InGaN (In content 31.25%)/AlGaN (Al content 87.5%) heterojunction on a (0001) In₀.₀₆₂₅Al₀.₉₃₇₅N substrate by ML-HSE06+SOC (remark: this method failed a lab check) -> hole barrier from the first layer into the second 1.1 eV
V₉BRh₂O₂₇ (P1) by ML-r2SCAN+U and HSE06 -> electronic permittivity 5.1
Cs2AgGaBr6 (Fm-3m) by ML-r2SCAN0 -> estimated band gap 2.2 eV
MgGeF6 (R-3) by ML-r2SCAN+U -> shear modulus 41 GPa
CaS₄In₃ (R-3m) by ML-r2SCAN -> plasma frequency 3.2 eV
C9H16O4 (P-1) by ML-r2SCAN -> mean linear thermal expansion at 300 K 26 ppm/K
Fd-3m Ca₂Ta₂O₇(110)/Fm-3m CaTe(100) heterojunction by ML-r2SCAN+rVV10 with HSE06 band edges -> valence offset (film less substrate) -2.1 eV
AlSO₂Cl₃ (P-1) by ML-r2SCAN+rVV10 -> bulk modulus 13 GPa
LiSn₂F₉ (P-3c1) by ML-HSE06 -> estimated band gap 6.7 eV
V6GaSn (Pm-3), (321) surface by ML-r2SCAN -> work function 4.0 eV
MgInAsO₄ (P1) by ML-r2SCAN+U -> hole mass 2.4 m_e
Cs2TiF6 (Fm-3m) by ML-r2SCAN -> hole mass 19 m_e
Ca4MgSe5 (R-3m) by ML-r2SCAN -> mean lattice thermal conductivity with one isotope of each element at 300 K by the Boltzmann equation in r2SCAN 6 W/(m K)
RbCdRhBr₆ (P312) by ML-r2SCAN+rVV10 -> mean electron mass 6 m_e
Al₃Tc (Fm-3m), Al and Tc on each other's sites, charge: 0 by ML-r2SCAN -> energy to exchange two nearby atoms 1.1 eV
GeSe₂ (P-3m1), nickel at the germanium position by ML-r2SCAN+rVV10 with HSE06 band edges (remark: further charges may be stable) -> transition level above valence band (+1/0) 0.2 eV
La2NNi3Al4 (P-4m2) by ML-r2SCAN -> plasma frequency 3.7 eV
HfY on top of amorphous HfSiO₄, with 7 O/nm² at the interface by ML-r2SCAN (remark: a learned potential made the glass) -> unrelaxed work of separation 2.5 J/m²
YScSi (C2/m), (11-1) surface by ML-r2SCAN -> surface energy 1.3 J/m2
GaSnTe homobilayer by ML-r2SCAN+rVV10 (remark: this method failed a lab check) -> work of separation 0.24 J/m²
SrRu2As2 (I4/mmm) by ML-r2SCAN (remark: without LO-TO splitting) -> top optical phonon 275 cm-1
MnBi₃(PO₄)₆ (P1) by ML-r2SCAN+U -> estimated band gap 0.4 eV
Mn₃Al₅Co₅Ru₂Rh₅ (R3m) by ML-r2SCAN -> plasma frequency 3.1 eV
Fe₂PtAl₂(105) (I4/mmm) by ML-r2SCAN -> surface energy 1.8 J/m2